Co₁₂Sn₇Sr₂ (room temperature) — ML-estimated thermal conductivity κ: 10.0 W/(m K)
Per our discussion, IOY has an ML-estimated thermal conductivity k of 5.2 W/(m K).